ML-HSE06 hybrid DFT predicts that Rb2PtBr2F4 [I4/mmm, #139] has an estimated bandgap of 3.16 eV.

ML-BEEF-vdW, on RPBE's structures gives LaC2 (20-1) [C2/c, #15] a BEEF-vdW nitrogen adsorption energy E_ads of -0.22 eV.

ML-PBE0 gives Ge2Nb4O11S [Pc, #7] an estimated bandgap of 2.56 eV.

ML-r2SCAN+rVV10 gives a film of lead(II) oxide (100) [Pbcm] on Zn3Mo2O9 (001) [P21/m] (remark: this method failed a lab check) a work of separation W_sep of 0.42 J/m^2.

ML-r2SCAN meta-GGA gives Zr(MoO4)2 [C2/m, #12] (at T = 300 K) an isotope-pure lattice thermal conductivity (LTC) of 2.14 W/mK.

ML-r2SCAN meta-GGA predicts that ZrGa2 on gallium nitride (10-10) has an interface energy of 1.10 J/m^2.

ML-r2SCAN+rVV10 predicts that amorphous Nb56Zr36Ta8 oxide (remark: a learned potential made the glass) has a formation energy E_f of -3.13 eV per atom.

ML-r2SCAN meta-GGA gives RbGd2C6O6N6Cl [P63/m, #176] a compression modulus of 48.4 GPa.

ML-r2SCAN meta-GGA predicts that BeSn2O3 [Pnma] has an optical dielectric constant of 6.23.

ML-r2SCAN meta-GGA gives K5IrO6 [Cmmm, #65] a mh of 14.1 mₑ.

ML-r2SCAN meta-GGA gives the (310) surface of AgGaSe2 [Fd-3m] a surface energy of 0.23 J/m^2.

ML-r2SCAN meta-GGA predicts that PbY2Si2S8 (10-1) [Cc, #9] has a H adsorption energy (r2SCAN) of 0.79 eV.

an ML model of the study of a defect (r2SCAN+rVV10, against HSE06's band edges) predicts that Ti on V's site in V2O5 [Pnma] (remark: further charges may be stable) has an E_form (mid-gap Fermi level, growth conditions favoring the defect) of 1.83 eV.

ML-r2SCAN+rVV10 gives amorphous Zr74Nb17La5Pb4 oxide (remark: a learned potential made the glass) a modulus of elasticity in tension of 121 GPa.

ML-r2SCAN+rVV10 predicts that Pm-3m Mg3NF3(100) on P63/mmc Ru(10-10) (remark: this method failed a lab check) has a work of separation W_sep of 1.83 J/m^2.

ML-r2SCAN with HSE06 band edges gives the Hf vacancy (V_{Hf}) in Mg6HfO8 [Fm-3m, #225] (growth conditions most conducive to defect formation) (remark: further charges may be stable) a formation energy (EF = Eg/2) of 3.39 eV.